Properties predicted by machine learning for real and hypothetical materials (not calculations)

Within ML-r2SCAN meta-GGA, Ge₂Si₂O₇ (Pbca) is found to have an estimated smallest valence-to-conduction band separation at the same k-point of 4.37 eV.
CsLaTe₃O₈ (R-3) was studied in ML-HSE06 hybrid DFT, where its estimated smallest valence-to-conduction band separation at the same k-point equals 4.68 eV.
Within ML-HSE06 hybrid DFT, Hf2Mg3V2Hg2S12 (P-1) is found to have an estimated smallest valence-to-conduction band separation at the same k-point of 1.71 eV.
Within ML-HSE06 hybrid DFT, K₃Se₂S (P-62m) is found to have an estimated smallest valence-to-conduction band separation at the same k-point of 2.11 eV.
Within ML-r2SCAN+U, BaU₂O₆ (Fm-3m) is found to have an estimated smallest valence-to-conduction band separation at the same k-point of 1.93 eV.
Within ML-HSE06 hybrid DFT, Tl₂SiTe₂S (C2/m) is found to have an estimated smallest valence-to-conduction band separation at the same k-point of 1.68 eV.
Al₅Sn(PO₄)₆ (P1) was studied in ML-HSE06 hybrid DFT, where its estimated smallest valence-to-conduction band separation at the same k-point equals 2.40 eV.
Within ML-HSE06 hybrid DFT, Ra₈Zr₃Ta₄O₂₄ (R-3m) is found to have an estimated smallest valence-to-conduction band separation at the same k-point of 4.63 eV.
Within ML-HSE06 hybrid DFT, RbScCl₄ (Pbcn) is found to have an estimated smallest valence-to-conduction band separation at the same k-point of 5.55 eV.
Within ML-r2SCAN+rVV10, Cs₃Cd₄As₂Cl₁₀ (P-6m2) is found to have an estimated smallest valence-to-conduction band separation at the same k-point of 0.76 eV.
Within ML-r2SCAN+rVV10, NaMnAl₂Te₄ (C222₁) is found to have an estimated smallest valence-to-conduction band separation at the same k-point of 1.15 eV.
Mg₅NiSe₃S₃ (P2₁/m) was studied in ML-r2SCAN meta-GGA, where its estimated smallest valence-to-conduction band separation at the same k-point equals 0.95 eV.
C₁₈H₁₈Cl₂O₆ (P-42₁m) was studied in ML-r2SCAN+rVV10, where its estimated smallest valence-to-conduction band separation at the same k-point equals 3.62 eV.
Within ML-HSE06 hybrid DFT, FrCuPuS₃ (Cmcm) is found to have an estimated smallest valence-to-conduction band separation at the same k-point of 1.38 eV.
K3NdZr2O7 (P63/mcm) was studied in ML-r2SCAN meta-GGA (remark: 4f levels left out), where its estimated smallest valence-to-conduction band separation at the same k-point equals 3.75 eV.
Rb2Li2TiS4 (P42/mcm) was studied in ML-HSE06 hybrid DFT, where its estimated smallest valence-to-conduction band separation at the same k-point equals 3.44 eV.
EuZn₂Ni₃BAs₂O₁₃ (Amm2) was studied in ML-HSE06 hybrid DFT, where its estimated smallest valence-to-conduction band separation at the same k-point equals 2.07 eV.
CdV2O6 (P212121) was studied in ML-r2SCAN meta-GGA, where its estimated smallest valence-to-conduction band separation at the same k-point equals 2.57 eV.
Ca2YTlPd3F14 (P-1) was studied in ML-r2SCAN meta-GGA, where its estimated smallest valence-to-conduction band separation at the same k-point equals 1.39 eV.
Within ML-HSE06 hybrid DFT, Cs₂NiFe(CP)₆ (P2₁3) is found to have an estimated smallest valence-to-conduction band separation at the same k-point of 3.27 eV.
Sn₃TeSe₂ (Pnma) was studied in ML-r2SCAN+rVV10, where its estimated smallest valence-to-conduction band separation at the same k-point equals 0.73 eV.
Within ML-HSE06 hybrid DFT, Dy(NO3)3 (P21/c) (remark: 4f levels left out) is found to have an estimated smallest valence-to-conduction band separation at the same k-point of 5.38 eV.
Within ML-r2SCAN+rVV10, C₁₃H₁₁NOS (P2₁) is found to have an estimated smallest valence-to-conduction band separation at the same k-point of 3.04 eV.
Within ML-PBE0, Ca₁₄Zn₄Cl₁₈O₃F₁₂ (P4₂/nmc) is found to have an estimated smallest valence-to-conduction band separation at the same k-point of 6.84 eV.
K₃Ni₂PaSe₆ (C2/m) was studied in ML-r2SCAN+rVV10, where its estimated smallest valence-to-conduction band separation at the same k-point equals 1.17 eV.
Within ML-r2SCAN meta-GGA, NaSiAsSe (Pca2₁) is found to have an estimated smallest valence-to-conduction band separation at the same k-point of 2.22 eV.
CdNiGeO4 (Pnma) was studied in ML-HSE06 hybrid DFT, where its estimated smallest valence-to-conduction band separation at the same k-point equals 3.05 eV.
Within ML-r2SCAN meta-GGA, Ba₂Co₂OSe₂F₂ (C2/c) is found to have an estimated smallest valence-to-conduction band separation at the same k-point of 1.08 eV.
Sr2HfSe4 (Pbam) was studied in ML-r2SCAN+rVV10, where its estimated smallest valence-to-conduction band separation at the same k-point equals 1.39 eV.
Within ML-r2SCAN meta-GGA, Rh₄SiS₈ (F-43m) is found to have an estimated smallest valence-to-conduction band separation at the same k-point of 0.95 eV.
Within ML-HSE06 hybrid DFT, CaNb4O8 (C2/m) is found to have an estimated smallest valence-to-conduction band separation at the same k-point of 0.93 eV.
Within ML-HSE06 hybrid DFT, NaCa₂Cl₅ (Cmcm) is found to have an estimated smallest valence-to-conduction band separation at the same k-point of 6.69 eV.